Surrogate-model predictions

ML-predicted r2SCAN meta-GGA predicts that Hf migration by the interstitial mechanism in GaAs (F-43m) (zinc-blende, charge +1) has a migration barrier of 1.99 eV. estimated r2SCAN meta-GGA gives Nb migration by the vacancy mechanism in SiC (P63mc) (4H, on C's site, paired with a vacancy of C, charge 0) a migration barrier of 5.09 eV. estimated HSE06 hybrid DFT predicts that Lu migration by the interstitial mechanism in ZrO2 (P21/c) (monoclinic, charge +3) has a migration barrier of 2.18 eV.